{"compound": "monoclinic NaSr₃NbAgO₈", "space_group": "Cc", "method": "ML-DFT (PBEsol)", "shear modulus [GPa]": 46.8}
{"compound": "hexagonal Zr₆PtSb₂", "space_group": "P6̄2m", "system": "neutral Sb vacancy, under antimony-rich conditions", "method": "ML-DFT (r2SCAN)", "defect formation energy [eV]": 4.64}
{"compound": "cubic CsK₂Bi", "space_group": "Fm3̄m", "method": "ML-DD-RSH-CAM with spin-orbit coupling", "predicted band gap [eV]": 1.23}
{"compound": "cubic Bi₁₂PtO₂₀", "space_group": "I23", "method": "ML-DFT (r2SCAN)", "mean linear thermal expansion at 300 K [ppm/K]": 15.6}
{"compound": "monoclinic La₃AsP₂", "space_group": "P2₁", "method": "ML-r²SCAN+rVV10", "mean electron mass [m_e]": 0.273}
{"compound": "tetragonal AlIn₂AgSb₂Te₂", "space_group": "P4̄m2", "method": "ML-r²SCAN+rVV10", "shear modulus [GPa]": 18.2}
{"compound": "tetragonal K₄Ca₃F₁₀", "space_group": "I4/mmm", "method": "ML-DFT (r2SCAN)", "energy of formation [eV/atom]": -3.60}
{"compound": "orthorhombic Dy₄Si₂Te₇S₃", "space_group": "Fdd2", "system": "S vacancy, at the allowed chemical potentials that minimize its formation energy", "method": "ML-r²SCAN with HSE06 band edges", "remark": "further charges may be stable", "formation energy with Fermi level in mid gap [eV]": 1.81}
{"compound": "rhombohedral Na₃Sn₂ClF₆", "space_group": "R3̄c", "system": "substitutional Ga impurity at the Na site", "method": "ML-r²SCAN with HSE06 band edges", "remark": "further charges may be stable", "transition level above valence band (+1/0) [eV]": 2.07}
{"compound": "trigonal BaMnP₂S₈", "space_group": "P3̄", "system": "Ba antisite on the S site", "method": "ML-DD-RSH-CAM", "remark": "further charges may be stable", "transition level above valence band (0/-1) [eV]": 1.09}
{"compound": "hexagonal Ti₃Hf₃SiGa₂", "space_group": "P6̄2m", "system": "(213̄1) face", "method": "ML-r²SCAN+rVV10", "surface energy [J/m2]": 2.36}
{"compound": "MgAl2C2", "space_group": "P-3m1", "system": "Au on Mg's site", "method": "ML-r²SCAN with HSE06 band edges", "remark": "further charges may be stable", "transition level above valence band (+1/0) [eV]": 0.62}